Specification: ML-estimated refractive index n of ZnGa2Br8, 1.82
Keep in mind that the ML-estimated refraction index of CeAsH5CO4F is 1.60.